Estimates for ideal, clean interfaces

Crystal & Method & Remark & Result \\
\hline
Ta$_{3}$B$_{2}$(100) (P4/mbm) grown on Tc(10-11) (P6$_{3}$/mmc) & estimated r2SCAN+rVV10 & - & ideal work of separation (W$_{sep}$) 5.83 J m-2 \\
SrPd$_{5}$(10-10) (P6/mmm) grown on SrMoO$_{4}$(001) (I4$_{1}$/a) & estimated r2SCAN+rVV10 & this method failed a lab check: work of separation & ideal work of separation (W$_{sep}$) 0.88 J m-2 \\
SrNb$_{2}$O$_{6}$(010) (P2$_{1}$/c) grown on GaP(110) (F-43m) & estimated r2SCAN+rVV10 & - & ideal work of separation (W$_{sep}$) 0.49 J m-2 \\
Bi(0001) (R-3m) grown on La$_{2}$O$_{2}$Te(103) (I4/mmm) & estimated r2SCAN+rVV10 & this method failed a lab check: work of separation & ideal work of separation (W$_{sep}$) 0.45 J m-2 \\
YP(100) (Fm-3m) grown on TaAs$_{2}$(10-1) (C2/m) & estimated r2SCAN+rVV10 & - & ideal work of separation (W$_{sep}$) 0.83 J m-2 \\
P63/mmc InSe(0001) on P-3m1 Ac2O3(0001) & estimated r2SCAN+rVV10 & - & ideal work of separation (W$_{sep}$) 0.82 J m-2 \\
Si(110) (Fd-3m) grown on SrTiO$_{3}$(100) (Pm-3m) & estimated r2SCAN+rVV10 & - & ideal work of separation (W$_{sep}$) 1.52 J m-2 \\
Pnma TiSi(001) on Cmcm TiSi2(001) & estimated r2SCAN+rVV10 & - & ideal work of separation (W$_{sep}$) 2.8 J m-2 \\
Pm-3m TbHg(110) on R3m Sb2TeSe2(0001) & estimated r2SCAN+rVV10 & this method failed a lab check: work of separation & ideal work of separation (W$_{sep}$) 1.56 J m-2 \\
Mo$_{3}$Si(100) (Pm-3n) grown on FeSi(100) (P2$_{1}$3) & estimated r2SCAN+rVV10 & this method failed a lab check: work of separation & ideal work of separation (W$_{sep}$) 4.23 J m-2 \\
KAs(001) (P2$_{1}$2$_{1}$2$_{1}$) grown on La$_{2}$O$_{3}$(0001) (P-3m1) & estimated r2SCAN+rVV10 & - & ideal work of separation (W$_{sep}$) 0.36 J m-2 \\
Ta$_{2}$O$_{5}$(111)–Os(0001) interface & estimated r2SCAN+rVV10 & this method failed a lab check: a work of adhesion's change between two substrates & separation work 1.53 J m-2 \\
Fm-3m Cs2ZrCl6(110) on R-3c Ba3W2O9(01-12) & estimated r2SCAN+rVV10 & - & ideal work of separation (W$_{sep}$) 0.25 J m-2 \\
HfIr$_{3}$(100) (Pm-3m) grown on ThNi$_{2}$(10-11) (P6/mmm) & estimated r2SCAN+rVV10 & - & ideal work of separation (W$_{sep}$) 4.77 J m-2 \\
I4/mmm OsAl2(001) on P-3m1 HfS2(0001) & estimated r2SCAN+rVV10 & - & ideal work of separation (W$_{sep}$) 1.19 J m-2 \\
CaHI(001) (P4/nmm) grown on Ba$_{2}$ZrO$_{4}$(001) (I4/mmm) & estimated r2SCAN+rVV10 & - & ideal work of separation (W$_{sep}$) 0.28 J m-2 \\
Li$_{2}$O(111)–La(111) interface & estimated r2SCAN+rVV10 & this method failed a lab check: a work of adhesion's change between two substrates & separation work 0.57 J m-2 \\
ErSb(100) (Fm-3m) grown on SrAgP(10-10) (P6$_{3}$/mmc) & estimated r2SCAN+rVV10 & this method failed a lab check: work of separation & ideal work of separation (W$_{sep}$) 0.98 J m-2 \\
Ibam V6Si5(010) on C2/m Hf2Te(100) & estimated r2SCAN+rVV10 & - & ideal work of separation (W$_{sep}$) 2.44 J m-2 \\
Fm-3m Au(110) on P63/mmc CaIn2P2(0001) & estimated r2SCAN+rVV10 & this method failed a lab check: work of separation & ideal work of separation (W$_{sep}$) 2.27 J m-2 \\
Nb$_{3}$B$_{2}$(100) (P4/mbm) grown on Au(111) (Fm-3m) & estimated r2SCAN+rVV10 & - & ideal work of separation (W$_{sep}$) 3.3 J m-2 \\
Ge$_{2}$As$_{2}$Te$_{5}$(0001) (P-3m1) grown on CdS(111)A (F-43m) & estimated r2SCAN+rVV10 & - & ideal work of separation (W$_{sep}$) 0.33 J m-2 \\
LaPd$_{3}$(100) (Pm-3m) grown on Er(10-10) (P6$_{3}$/mmc) & estimated r2SCAN+rVV10 & - & ideal work of separation (W$_{sep}$) 3.85 J m-2 \\
TbHg(111) (Pm-3m) grown on Ti$_{3}$Ge(110) (I-4) & estimated r2SCAN+rVV10 & - & ideal work of separation (W$_{sep}$) 2.68 J m-2 \\
WN(0001) (P-6m2) grown on YGe$_{3}$(010) (Cmcm) & estimated r2SCAN+rVV10 & - & ideal work of separation (W$_{sep}$) 4.6 J m-2 \\
NiSb(10-10) (P6$_{3}$/mmc) grown on Hf$_{2}$S(10-10) (P6$_{3}$/mmc) & estimated r2SCAN+rVV10 & - & ideal work of separation (W$_{sep}$) 1.3 J m-2 \\
TmNiSb(110) (F-43m) grown on BaSrTi$_{2}$O$_{6}$(100) (I4mm) [perovskite (110)] & estimated r2SCAN+rVV10 & - & ideal work of separation (W$_{sep}$) 1.67 J m-2 \\
HfSe$_{2}$(0001) (P-3m1) grown on Sr$_{3}$GaN$_{3}$(0001) (P6$_{3}$/m) & estimated r2SCAN+rVV10 & - & ideal work of separation (W$_{sep}$) 0.54 J m-2 \\
Si$_{3}$N$_{4}$(10-10) (P6$_{3}$/m) grown on Bi$_{2}$O$_{2}$S(021) (Pnnm) & estimated r2SCAN+rVV10 & - & ideal work of separation (W$_{sep}$) 1.5 J m-2 \\
R-3m HgIn(10-14) on Cmcm V2B3(010) & estimated r2SCAN+rVV10 & - & ideal work of separation (W$_{sep}$) 2.78 J m-2 \\
RuIn$_{3}$(001) (P4$_{2}$/mnm) grown on PbSe(100) (Fm-3m) & estimated r2SCAN+rVV10 & - & ideal work of separation (W$_{sep}$) 0.67 J m-2 \\
CuAl$_{2}$(211) (I4/mcm) grown on ZnSnSb$_{2}$(110) (I-42d) & estimated r2SCAN+rVV10 & this method failed a lab check: work of separation & ideal work of separation (W$_{sep}$) 1.25 J m-2 \\